Machine-learning estimates, not calculations

ferroelectric orthorhombic HfO2, defect pair of the hafnium vacancy and a potassium interstitial (V_Hf–K_i) by estimated HSE06 => pairing energy for neutral defects (energy cost of separating the pair) 6.28 eV
Mg1 O1 (Fm-3m), defect pair of a calcium dopant on a magnesium site and a sodium dopant on a magnesium site (Ca_Mg–Na_Mg) by ML-predicted HSE06 => pairing energy for Ca_Mg (q = 0) + Na_Mg (q = 0) ⇌ (Ca_Mg-Na_Mg) (q = 0) (energy cost of separating the pair) 0.24 eV